Estimated by a model fitted to DFT

compound & symmetry & system & method & remark & result \\
\hline
4H-SiC & - & Cl atom occupying a Si site paired with a Si vacancy & surrogate HSE06 & shallow levels aren't counted & -2/-3 level, VBM-referenced 3.08 eV \\
monoclinic HfO2 & P21/c & nearest-neighbour pair of an extra H atom between lattice sites and Te on the O sublattice & ML-estimated HSE06 & shallow levels aren't counted & E_C − ε(+1/-1) 1.66 eV \\